Rough figures, taken from calculations and perturbed at random.

At the approximate HSE06 hybrid DFT level, the transition level below conduction band (-1/-2) for a La–Y defect pair (LaCa–YCa) in alpha-calcium fluoride (remark: the host may rearrange around La_Ca–Y_Ca(-1); the host may rearrange around La_Ca–Y_Ca(-2); at or just beyond a band edge in HSE06) is 0.3 eV.
If approximate HSE06 + SOC is used for the In0.5Ga0.5As/GaAs0.4375Sb0.5625 interface (substrate: InP(001)), the resulting electron barrier from the first layer into the second is about 0.20 eV.
The approximate r2SCAN meta-GGA vacancy formation energy for Ni migration by the vacancy mechanism in Rh (Fm-3m, fcc, on Rh's site, paired with a vacancy of Rh) is about 1.87 eV.
Using approximate HSE06 hybrid DFT, we find that the segregation energy (from the interior of Si) for antimony substituted for germanium or silicon at the interface of Si0.5Ge0.5 grown on Si(110) (1.19×10¹⁴ per cm²) (remark: the alloy is an ordered stand-in) is 0.1 eV.
Note that the approximate r2SCAN+rVV10 with HSE06 band edges hole barrier from the lower sheet into the upper for the 2D heterostructure ZrNCl/SbI3 (remark: this method failed a lab check: barrier for holes) is 1.29 eV.
For Mg on Si's site next to O on N's site in β-Si3N4 (P63/m) (remark: the host may rearrange around Mg_Si–O_N(-3)), the approximate HSE06 hybrid DFT transition level below conduction band (-1/-3) is about 0.37 eV.
[approximate PBE0] The binding energy (positive if they attract) (C_O(+2) + H_i(+1) → C_O–H_i(+3)) for a C–H defect pair (C_O–H_i) in β-gallium oxide (C2/m) (remark: the host may rearrange around C_O(+2)) is about 0.0 eV.
Q: What is the approximate HSE06 hybrid DFT top of the highest hop in which the guest moves for vacancy-mediated Cl diffusion on the O sublattice in BeO (beryllium oxide) (P63mc, wurtzite, singly positive) (remark: At the highest saddle the closed shell isn't the lowest electronic state)? A: 5.0 eV.
Result for a S–N defect pair (S_O–N_i) in monoclinic hafnium oxide (P21/c) (remark: S_O–N_i(+5) can rearrange into a lower defect; S_O–N_i(+5) may not be converged; S_O–N_i can rearrange into a lower defect; a level of S_O–N_i may be missing), approximate r2SCAN meta-GGA level, metastable transition level above valence band (+5/+4): -0.37 eV.
The transition level above valence band (0/-2) for a N–H defect pair (N_O–H_i) in polar orthorhombic hafnium oxide (Pca21), according to approximate r2SCAN meta-GGA, is about 3.58 eV.
In the case of O hopping between interstitial positions in TiSi2 (titanium disilicide) (Fddd, C54), the migration barrier (along [1 0 0]) from approximate r2SCAN meta-GGA is about 0.59 eV.
Approximate r2SCAN (VASP, relaxed, k points: 4) | B for Si in plane 3 (site 1, with 4 Si as neighbours) at a contact of amorphous Ti0.50Si0.50 on Si, sample 26 | shift of the electron barrier | about 0.23 eV
Property: hole barrier from the lower sheet into the upper; system: SnSb2Te4 on Bi2Te2S (remark: unreliable, as it has next to no gap; this method failed a lab check: barrier for holes); approximate r2SCAN+rVV10 with HSE06 band edges value: about -0.30 eV.
Density functional theory with approximate r2SCAN meta-GGA puts the metastable transition level above valence band (+6/+5) for a C–Si defect pair (CO–SiIn) in bixbyite indium oxide (remark: C_O–Si_In(+5) has rearranged away from the named sites; C_O–Si_In(+5) may not be converged) at about -0.65 eV.
Using approximate r2SCAN+rVV10 with HSE06 band edges, we find that the conduction offset (film less substrate) for a CdCN2(01-12)/YAlO3(001) junction is -2.2 eV.
